Estimates for ideal, clean interfaces

## P63/mmc Co(0001) on R-3m KErTe2(10-14)
ML-r²SCAN+rVV10 results
remark: this method failed a lab check: work of separation
work of separation per unit area: 1.41 J/m2

## Pb(111) on HfO2(100) (polar orthorhombic hafnia structure)
ML-r²SCAN+rVV10 results
remark: this method failed a lab check: a work of adhesion's change between two substrates
interface separation energy: 0.48 J/m2